Calculated results with some random noise added

* baddeleyite (ZrO2), Sr occupying one Zr site adjacent to Ge at a site normally held by Zr: approximate HSE06 CBM-referenced depth of ε(-2/-4) 0.9 eV